Estimates from a network trained on simulations for materials that may not exist (not simulated directly):

[ML-r2SCAN+rVV10] bilayer InSBr (remark: this method failed a lab check): work of adhesion = 0.20 J m⁻²
[ML-r2SCAN+rVV10] two-layer TaFeTe4 (remark: this method failed a lab check): work of adhesion = 0.36 J m⁻²
[ML-r2SCAN+rVV10] bilayer InSiSe3 (remark: this method failed a lab check): work of adhesion = 0.25 J m⁻²
[ML-r2SCAN+rVV10] two-layer TaS4Cl (remark: this method failed a lab check): work of adhesion = 0.26 J m⁻²